Approximate values: calculated results with some random noise added.

Note on cubic CdS(100) grown on rock-salt NdN(100) (remark: 4f levels left out): ΔE_v (CdS relative to NdN) with approximate r2SCAN+rVV10 with HSE06 band edges is -1.2 eV.
Approximate HSE06 puts the ΔE_v (Si0.5Ge0.5 relative to Si) for the Si0.5Ge0.5-on-Si(001) heterojunction (remark: the alloy is an ordered stand-in) at about 0.33 eV.
Approximate HSE06 predicts the segregation energy relative to bulk germanium for Zn in place of Ge or Si at the interface of Ge on Si(110) (1.59×10¹⁴ per cm²) to be 0.1 eV.
We report the approximate HSE06 with spin–orbit coupling ΔE_v (GaSb relative to In0.4375Ga0.5625As0.375Sb0.625) for the GaSb–In0.4375Ga0.5625As0.375Sb0.625 heterointerface, (001) orientation, at the in-plane lattice constant of GaSb as 0.07 eV.
With exchange and correlation described by approximate r2SCAN, the segregation energy from bulk GaN for Cu_i at the Al0.25Ga0.75N/GaN(0001) heterointerface (areal density 2.85 × 10¹⁴ cm⁻²) is -0.09 eV.
Note on interstitial Ni diffusion in zincblende gallium arsenide (F-43m, neutral charge state): E_mig for 3D diffusion with approximate r2SCAN is about 0.36 eV.
